Note: every value here is a machine-learned estimate of the named method's result; none was calculated or measured. Some random noise has been added.

We report the ML-predicted r2SCAN+rVV10 film-substrate work of separation (including relaxation, with the impurity remaining on the surface where it is more stable) for Sn(100) on YF3(010) (β-YF3 structure) with H at 1.25 monolayer coverage between them (remark: this method failed a lab check: a work of adhesion's change between two substrates) as 0.3 J/m2.
In this work, the film-substrate work of separation (including relaxation, with the impurity remaining on the surface where it is more stable) for Cr(110) on NiGe(011) (MnP structure) with 9.8e14 atoms/cm² of B between them (remark: this method has passed no lab check, and failed one on pairs that react) at the ML-predicted r2SCAN+rVV10 level is 3.14 J/m².
For the In(101)-on-NbSi2(0001) (C40 structure) interface carrying 6.3e14 O atoms per square centimetre (remark: this method has passed no lab check, and failed one on pairs that react), the work of separation (relaxed, with the impurity staying on whichever surface gives the lower energy) at the ML-predicted r2SCAN+rVV10 level of theory is 1.0 J/m².
System: Au(001) on X2 oxyorthosilicate-type Y2SiO5(-111) with N at a dose of 7.9e14 cm^-2 between them (remark: not checked against measurements); functional: ML-predicted r2SCAN; relaxed separation work (lower of the values for leaving the impurity on the film or on the substrate): 0.15 J/m².
Within ML-predicted r2SCAN+rVV10, the relaxed interfacial work of separation for an interface holding Cl at a dose of 7.9e14 cm^-2 between Pd(001) and ZrO2(-111) (baddeleyite structure) (remark: this method failed a lab check: a work of adhesion's change between two substrates) comes to about 0.6 J/m2.
In this work, the interfacial work of separation (both surfaces relaxed, impurity retained by the one that binds it more strongly) for an interface holding 5.5 atoms of P per square nanometre between Bi(0001) and Ti2N(111) (anti-rutile structure) (remark: this method has passed no lab check, and failed one on pairs that react) at the ML-predicted r2SCAN+rVV10 level is about 0.3 J/m2.
Estimated film-substrate work of separation (including relaxation, with the impurity remaining on the surface where it is more stable) for RuAl(110) in contact with HfO2(210) (polar orthorhombic hafnia structure) across an interface containing an amount of O equivalent to 0.78 ML (remark: this method failed a lab check: a work of adhesion's change between two substrates) (ML-predicted r2SCAN+rVV10): 2.2 J/m².
The short answer is that the ML-predicted r2SCAN+rVV10 work of separation (relaxed separated slabs minus the joined interface, per unit area, with the impurity on its preferred side) for Ta(110) deposited over 6.4e14 atoms/cm² of C on rhombohedral oxyfluoride-type YOF(0001) (remark: this method failed a lab check: a work of adhesion's change between two substrates) is 0.68 J/m2.
With exchange and correlation described by ML-predicted r2SCAN+rVV10, the relaxed work of adhesion for the Tl(0001)/ZrC(001) (rock salt structure) junction incorporating C at 1 monolayer coverage (remark: this method has passed no lab check, and failed one on pairs that react) is 0.6 J/m2.
Applied to Al(001) on ζ-Fe2N-type Mo2C(110) with N at an areal density of 10.0 nm^-2 between them (remark: not checked against measurements), ML-predicted r2SCAN gives the film-substrate work of separation (including relaxation, with the impurity remaining on the surface where it is more stable) as 2.4 J/m².
Estimated relaxed work of separation for a film of Cu(111) on Si-ended X1 oxyorthosilicate-type La2SiO5(010) with 0.41 ML of H at the interface (remark: not checked against measurements) (ML-predicted r2SCAN): about 0.1 J/m2.
